Estimated by a model fitted to DFT

Compound; Space group; Case; Functional; Remark; Result
4H-SiC; -; N_Si-Sc_Si pair; estimated HSE06; shallow levels aren't counted; -1/-2 level below the conduction band minimum 0.19 eV
α-quartz SiO2; -; mobile interstitial Se in charge state +2; ML-HSE06; -; migration energy 0.7 eV
rhombohedral LiTaO3; -; Co interstitial in charge state +2; estimated r2SCAN; -; migration energy 1.88 eV
rock-salt MgO; -; nearest-neighbor pair of sulfur substituting for oxygen and lithium at a magnesium site; surrogate HSE06; -; binding energy (positive if they attract) (Fermi level at mid-gap) 0.37 eV
zinc-blende InP; -; substitutional Se on the P sublattice paired with Y substituting for In; estimated HSE06; -; binding energy at E_F = the valence band's top 0.08 eV
alpha-GaN; -; Cl on N's site next to interstitial N; surrogate HSE06; -; binding energy evaluated at the valence band's top -2.81 eV
WS2; -; Li(i) [+1], bulk 2H; estimated r2SCAN; -; rate-limiting migration barrier 0.76 eV
zinc-blende ZnTe; -; N-on-Te substitution immediately neighbouring C occupying one Te site; estimated HSE06; shallow levels aren't counted; transition level above valence band (-1/-3) 0.66 eV
alpha-Al2O3; -; Sn_Al substitution paired with a V_O vacancy; surrogate HSE06; shallow levels aren't counted; ε(+3/+1) above the valence band maximum 2.32 eV
monoclinic ZrO2; -; gallium on the zirconium site paired with a C_i interstitial; ML-estimated HSE06; -; binding energy (positive if they attract) (Ga_Zr(-1) + C_i(-2) → Ga_Zr–C_i(-3)) 0.3 eV
diamond-cubic Ge; -; nearest-neighbor pair of Te in place of one Ge atom and Na at a Ge site; ML-HSE06; shallow levels aren't counted; thermodynamic charge transition level (0/-1) from the valence band 0.3 eV
monoclinic HfO2; -; Hf substituting for O next to a missing Hf atom; estimated HSE06; -; binding energy associated with Hf_O(+6) + v_Hf(-4) → Hf_O–v_Hf(+2) 7.8 eV
hexagonal BN; -; complex of Ga at a N site and Ga on the N site; ML-HSE06; -; binding energy of the neutral pair 2.06 eV
HfSiO4; I41/amd; F_O-Nb_Si complex; surrogate HSE06; shallow levels aren't counted; (-3/-4) level measured from the valence band maximum 7.21 eV
hexagonal La2O3; -; -1 state of I_O–V_O pair; ML-r2SCAN; -; diffusion barrier 3.03 eV
romarchite (SnO); -; Hf_Sn substitution next to interstitial fluorine; estimated HSE06; -; binding energy (positive if they attract) (between neutral defects) 0.37 eV
c-Si; -; complex of a Co interstitial and a Li interstitial; ML-estimated HSE06; -; charge-neutral pair binding energy 0.27 eV
zinc-blende GaP; F-43m; substitutional germanium on the gallium sublattice paired with a phosphorus vacancy; estimated HSE06; -; binding energy of the 0 complex 0.87 eV
bixbyite In2O3; -; Cd on In's site next to Zn on In's site; ML-estimated HSE06; shallow levels aren't counted; transition level above valence band (-1/-2) 1.46 eV
sphalerite ZnSe; -; 1NN complex of the Se vacancy with In on the Zn sublattice; ML-HSE06; shallow levels aren't counted; +1/-1 level, VBM-referenced 2 eV
cubic BAs; -; nearest-neighbour pair of As on the B sublattice and substitutional Zn on the B site; surrogate HSE06; -; binding energy (attraction positive) for As_B(+1) + Zn_B(-1) → As_B–Zn_B(0) 0.47 eV
HfZrO4; Pc; Ti_Hf substitution beside calcium substituting for hafnium, an ordered alloy; estimated HSE06; shallow levels aren't counted; 0/-2 ionization level above the VBM 1.23 eV
InGaZnO4; P2/m; lanthanum replacing a gallium atom next to lithium on the zinc site, an ordered alloy; ML-HSE06; -; defect-pair binding energy for La_Ga(0) + Li_Zn(0) → La_Ga–Li_Zn(0) 0.41 eV
zinc-blende GaAs; -; one Li atom in an interstitial position paired with a single Te atom replacing As at nearest-neighbour distance; surrogate HSE06; -; binding energy (attraction positive) for Te_As(+1) + Li_i(+1) → Te_As–Li_i(+2) -0.34 eV
WSe2; P63/mmc; Ga interstitial with charge 0, bulk 2H; ML-HSE06; -; kinetic barrier to long-range diffusion 1.39 eV
ZnO; P63mc; N_O–V_O complex with charge +3, wurtzite; ML-r2SCAN; -; migration barrier 1.48 eV
β-Si3N4; -; Sc in place of one Si atom next to a Ti atom occupying a Si site; ML-estimated HSE06; -; stabilization energy of the pair in Sc_Si(-1) + Ti_Si(-2) → Sc_Si–Ti_Si(-3) -0.95 eV
wurtzite AlN; -; vacancy of Al next to interstitial Be; ML-HSE06; -; binding energy (positive if they attract) (between neutral defects) 8.42 eV
NiSi; -; In_Si-V_Si pair, orthorhombic; ML-r2SCAN; -; migration barrier 1.96 eV
rhombohedral LaAlO3; R-3c; Si occupying one O site next to one Ti atom in place of a host Al atom; estimated HSE06; shallow levels aren't counted; +1/0 ionization level above the VBM 3.06 eV
Ir; -; Au(Ir) diffusing via V(Ir), fcc; ML-predicted r2SCAN; -; energy barrier for diffusion (excluding formation) 2.48 eV
Si2N2O; Cmc21; Zn_i, q = +1, orthorhombic; surrogate r2SCAN; -; migration barrier 0.46 eV